monoclinic GdLu3S6 (P21/m, no. 11), T = 300 K by ML-r²SCAN → median lifetime (heat carriers) 17.2 ps
Sr3Ca2Si2N6 (C2/c), at 300 K by ML-r²SCAN → median lifetime (heat carriers) 6.3 ps
Gd2Mg2O5 (P-3m1), at 300 K by ML-r²SCAN → median lifetime (heat carriers) 4.2 ps
MgTiO3 (R-3c), at 300 K by ML-r²SCAN → median lifetime (heat carriers) 2.71 ps